Compound	Method	Remark	W_sep [J m⁻²]
Pnnm Pd2B(110) on R3m MoS2(0001)	ML-r2SCAN+rVV10	this method failed a lab check	0.9
R-3m Ge4As2Te7(0001) on P-3m1 MgCl2(0001)	ML-r2SCAN+rVV10	this method failed a lab check	0.2
Fm-3m LaBi(100) on I-42d MgGeP2(110)	ML-r2SCAN+rVV10	this method failed a lab check	0.8
film of Ca3SnO (100) on SiC (110) (F-43m), lattice match 3	ML-r2SCAN+rVV10	this method failed a lab check	1.8
film of GaAs (111)B on BaAgP (10-10)	ML-r2SCAN+rVV10	this method failed a lab check	1.1
film of PrMg (110) on CaS (100)	ML-r2SCAN+rVV10	this method failed a lab check	0.7
film of NaI (100) on MgSc2S4 (100)	ML-r2SCAN+rVV10	this method failed a lab check	0.4
film of NbGa3 (001) on Tb2O2Te (101)	ML-r2SCAN+rVV10	this method failed a lab check	1.1